Q: What does ML-r2SCAN+rVV10 give for the (100) surface plane of K<sub>3</sub>LiTe<sub>2</sub>S (space group C2)?
A: The specific surface energy is 0.29 J/m2.